# Machine-learning estimates for known or invented materials (not calculations)

ML-r2SCAN+rVV10 predicts that zinc telluride (110) [F-43m] grown on magnesium aluminate (110) [Fd-3m] (remark: this method failed a lab check) has a W_sep of 0.67 J/m².

ML-r2SCAN+rVV10 gives molybdenum diselenide (0001) [P6₃/mmc] grown on tellurium(10-10) [P3₁21] (remark: this method failed a lab check) a W_sep of 0.28 J/m².

ML-r2SCAN+rVV10 gives calcium sulfide (100) [Fm-3m] grown on Pd₃S(001) [Cmcm] (remark: this method failed a lab check) a W_sep of 1.42 J/m².

ML-r2SCAN+rVV10 predicts that copper(II) sulfide (0001) [P6₃/mmc] grown on ruthenium diboride (001) [Pmmn] (remark: this method failed a lab check) has a W_sep of 2.62 J/m².

ML-r2SCAN+rVV10 gives lithium oxide (111) [Fm-3m] grown on silica(01-11) [P3₂21] (remark: this method failed a lab check) a W_sep of 1.67 J/m².

ML-r2SCAN+rVV10 predicts that calcium sulfate (001) [Cmcm] grown on cobalt chromite (110) [Fd-3m] (remark: this method failed a lab check) has a W_sep of 0.97 J/m².

ML-r2SCAN+rVV10 predicts that copper(110) [Fm-3m] grown on germanium(111) [Fd-3m] (remark: this method failed a lab check) has a W_sep of 2.48 J/m².

ML-r2SCAN+rVV10 predicts that Fm-3m Pb(111) on Pmc21 AlInN2(010) [wurtzite (10-10)] (remark: this method failed a lab check) has a W_sep of 1.46 J/m².

ML-r2SCAN+rVV10 gives Bi₂Te₂Se(0001) [R-3m] grown on silica(10-10) [P3₂21] (remark: this method failed a lab check) a W_sep of 0.54 J/m².

ML-r2SCAN+rVV10 gives R-3m Bi(01-12) on P31c Ge3N4(10-10) (remark: this method failed a lab check) a W_sep of 1.39 J/m².

ML-r2SCAN+rVV10 gives Im-3m V(110) on R-3m B6P(01-12) (remark: this method failed a lab check) a W_sep of 4.84 J/m².

ML-r2SCAN+rVV10 gives cobalt sulfarsenide (010) [Pca2₁] grown on antimony telluride (0001) [R-3m] (remark: this method failed a lab check) a W_sep of 0.41 J/m².

ML-r2SCAN+rVV10 predicts that Cmcm TaB(010) on Pnma NdBO3(101) (remark: this method failed a lab check) has a W_sep of 1.64 J/m².

ML-r2SCAN+rVV10 predicts that F-43m BAs(111)B on P63mc ZnO(11-20) (remark: this method failed a lab check) has a W_sep of 2.36 J/m².

ML-r2SCAN+rVV10 predicts that niobium phosphide (101) [I4₁md] grown on lithium bromide (100) [Fm-3m] (remark: this method failed a lab check) has a W_sep of 0.52 J/m².

ML-r2SCAN+rVV10 gives Ba₂ZnAs₂(110) [Ibam] grown on bismuth oxytelluride (112) [I4/mmm] (remark: this method failed a lab check) a W_sep of 0.86 J/m².

ML-r2SCAN+rVV10 predicts that I4/m Ti4O5(100) on P63/mmc Ru(10-11) (remark: this method failed a lab check) has a W_sep of 3.89 J/m².

ML-r2SCAN+rVV10 gives titanium dioxide (112) [I4₁/amd] grown on Ba₃SnO(100) [Pm-3m], coincidence cell 2 (remark: this method failed a lab check) a W_sep of 1.50 J/m².

ML-r2SCAN+rVV10 predicts that Pm-3m PdCu3(100) on F-43m CdS(100) (remark: this method failed a lab check) has a W_sep of 2.01 J/m².

ML-r2SCAN+rVV10 predicts that R-3m RbHoSe2(0001) on P4/nmm CaHCl(001) (remark: this method failed a lab check) has a W_sep of 0.12 J/m².

ML-r2SCAN+rVV10 predicts that P-3m1 CaMg2Bi2(0001) on R-3c Ti2O3(01-12) (remark: this method failed a lab check) has a W_sep of 1.10 J/m².

ML-r2SCAN+rVV10 gives strontium molybdate (001) [I4₁/a] grown on zinc gallate (100) [Fd-3m] (remark: this method failed a lab check) a W_sep of 1.71 J/m².

ML-r2SCAN+rVV10 predicts that TiRu(100) [Pm-3m] grown on Cu₂SnTe₃(010) [Imm2] (remark: this method failed a lab check) has a W_sep of 2.69 J/m².

ML-r2SCAN+rVV10 predicts that palladium ditelluride (0001) [P-3m1] grown on zinc orthostannate (001) [Imma] [spinel (100)] (remark: this method failed a lab check) has a W_sep of 0.66 J/m².